Estimates, from a fitted model

Columns: ML-estimated elastic stiffness c_11 [gigapascals]; ML-estimated total thermal conductivity [W/(m K)]; ML-estimated formation enthalpy [eV atom⁻¹]
Cs2SrBrF7 | 39.0 0.56 -2.6
Al0.8O6.32W0.8272Ru0.0528 | 90 3.48 -1.7
Nb0.47Cr0.53 | 332 47.7 -0.01
Im-3m Sn7Mo3 | 180 5.1 -0.04
molybdenum monocarbide | 618 130 -0.19
Ti2Al2O7 | 283 4.48 -3.3
bismuth monosulfide | 78 0.94 -0.30
KAlSe2 | 41.9 1.59 -1.4
BRuFe | 403 17.0 -0.22
TiS5 | 98 2.88 -0.75
K4Ni2As7 | 47.5 1.62 -0.42
V3Ag6HgO11 | 96 0.66 -1.3
W3Ge | 525 32.8 0.00
HI0.5Br0.5 | 9.1 1.56 -0.20
K3Cr2AgO8 | 53 1.14 -1.8
Y0.5Er0.5Sb1.67 | 113 11.5 -0.9
K2TeS3O12 | 50 1.31 -1.6
NbO0.08N0.92 | 586 30.0 -1.2
elemental fluorine (Fm-3m) | 6.9 2.83 -0.16
EuTmCu5Ni | 133 31.2 -0.21
SiB2Cl5 | 16.4 1.86 -1.0
Ta1.6Nb0.4NiO6 | 264 3.19 -2.7
CeRe2Si2 | 262 5.5 -0.60
MnFeNi | 150 48.4 -0.10